Estimated by a model fitted to DFT

formula; functional; remark; work of interfacial separation [J/m²]
Fm3̄m Pd(100)/P6₃/mcm Y₅Ge₃(101̄0) interface; ML-predicted r2SCAN+rVV10; -; 4.19
Im3̄m Nb(110)/I4₁/a SrWO₄(101) interface; ML-predicted r2SCAN+rVV10; this method failed a lab check: work of separation; 0.98